A fitted model's guesses for real and hypothetical materials (not first-principles results).

We ran ML-r2SCAN on the (100) surface of nickel orthovanadate (Ni3V2O8) (space group P-1) (from the bulk band edges) and found that its E_vac − E_CBM is 5.15 eV.